monoclinic Na$_{2}$SnSe$_{3}$ (101) surface in C2/c
functional: ML-r2SCAN
tensile surface stress averaged over directions: 0.43 N/m

orthorhombic Ti$_{2}$SbAl$_{3}$ (010) surface in Cmmm
functional: ML-r2SCAN
tensile surface stress averaged over directions: 2.25 N/m

orthorhombic NiRuGa (100) surface in Pnma
functional: ML-r2SCAN
tensile surface stress averaged over directions: 1.08 N/m

monoclinic RuFe (001) surface in C2/m
functional: ML-r2SCAN
tensile surface stress averaged over directions: 2.08 N/m

monoclinic BaMnFeS$_{4}$ (001) surface in C2/m
functional: ML-r2SCAN+rVV10
tensile surface stress averaged over directions: 0.33 N/m

monoclinic Sr$_{5}$Ga$_{6}$O$_{14}$ (001) surface in P2$_{1}$/c
functional: ML-r2SCAN
tensile surface stress averaged over directions: -0.05 N/m

monoclinic Cs$_{6}$Pu$_{3}$Ni$_{4}$Pd$_{2}$S$_{12}$ (20-1) surface in C2/m
functional: ML-r2SCAN
tensile surface stress averaged over directions: 0.22 N/m

tetragonal Sc$_{3}$TiIr$_{4}$ (001) surface in P4/mmm
functional: ML-r2SCAN
tensile surface stress averaged over directions: 1.66 N/m

cubic Ti$_{4}$Sb$_{3}$ (100) surface in I-43d
functional: ML-r2SCAN+rVV10
tensile surface stress averaged over directions: 0.91 N/m

triclinic Ca$_{8}$Al$_{10}$O$_{5}$(YO$_{3}$)$_{12}$ (001) surface in P-1
functional: ML-r2SCAN
tensile surface stress averaged over directions: 0.56 N/m

cubic germanium selenide (GeSe) in Fm-3m, (110)-oriented surface
functional: ML-r2SCAN+rVV10
tensile surface stress averaged over directions: -0.05 N/m

orthorhombic Ac$_{4}$N$_{2}$S$_{3}$ (011) surface in Pnnm
functional: ML-r2SCAN
tensile surface stress averaged over directions: 0.41 N/m

rhombohedral Na$_{2}$SrCr$_{2}$O$_{8}$ (01-12) surface in R-3m
functional: ML-r2SCAN
tensile surface stress averaged over directions: 0.57 N/m

Sc3Mn in Pm-3m, (110) surface
functional: ML-r2SCAN
tensile surface stress averaged over directions: 0.56 N/m

Ga2SbAs in I-42d, (001) surface
functional: ML-r2SCAN+rVV10
tensile surface stress averaged over directions: 0.41 N/m

monoclinic Rh$_{2}$IrSe$_{6}$ (40-1) surface in C2/m
functional: ML-r2SCAN+rVV10
tensile surface stress averaged over directions: 1.28 N/m

orthorhombic SrPdGa$_{4}$ (010) surface in Cmcm
functional: ML-r2SCAN
tensile surface stress averaged over directions: 0.30 N/m

HoRuSi in Pnma, (100) surface
functional: ML-r2SCAN
tensile surface stress averaged over directions: 2.07 N/m

hexagonal BaAuP (10-10) surface in P6$_{3}$/mmc
functional: ML-r2SCAN+rVV10
tensile surface stress averaged over directions: -0.16 N/m

Ga4GeSb2Te in I-42m, (110) surface
functional: ML-r2SCAN+rVV10
tensile surface stress averaged over directions: 0.57 N/m

hexagonal SrCuSb (0001) surface in P6$_{3}$/mmc
functional: ML-r2SCAN
tensile surface stress averaged over directions: -0.07 N/m

tetragonal TlYTe$_{4}$ (310) surface in P4/nbm
functional: ML-r2SCAN+rVV10
tensile surface stress averaged over directions: 0.43 N/m

tetragonal Ba$_{3}$Ru$_{2}$O$_{7}$ (001) surface in I4/mmm
functional: ML-r2SCAN
tensile surface stress averaged over directions: 1.22 N/m

tetragonal Mg$_{4}$Sc$_{2}$N (001) surface in I4$_{1}$/amd
functional: ML-r2SCAN
tensile surface stress averaged over directions: 1.12 N/m